Surrogate-model predictions

| crystal | functional | remark | interfacial cleavage energy [J m-2] |
|---|---|---|---|
| yttrium(0001) on a CrB-structured yttrium monosilicide (010) substrate | ML-estimated r2SCAN+rVV10 | this method has passed no lab check, and failed one on pairs that react | 1.87 |